## orthorhombic BiGaSe₃ (Ama2)
ML-r²SCAN+rVV10 results
ΔE(VB1–VB2): 0.143 eV

## tetragonal RaHfO₃ (I4/mcm)
ML-DFT-r2SCAN results
ΔE(VB1–VB2): 0.000 eV

## orthorhombic ZnAu₂GeS₄ (I222)
ML-r²SCAN+rVV10 results
ΔE(VB1–VB2): 0.852 eV

## monoclinic LaSBr (lanthanum sulfide bromide) (P2₁/c)
ML-r²SCAN+rVV10 results
ΔE(VB1–VB2): 0.005 eV

## PbAsF5 (Pbcm)
ML-DFT-r2SCAN results
ΔE(VB1–VB2): 0.002 eV

## monoclinic AuInSe₂ (P2₁/m)
ML-r²SCAN+rVV10 results
ΔE(VB1–VB2): 0.533 eV

## monoclinic C₉H₁₀N₂OS (P2₁)
ML-r²SCAN+rVV10 results
ΔE(VB1–VB2): 0.002 eV

## K3RbY4Tm4O14 (P21/c)
ML-DFT-r2SCAN results
ΔE(VB1–VB2): 0.000 eV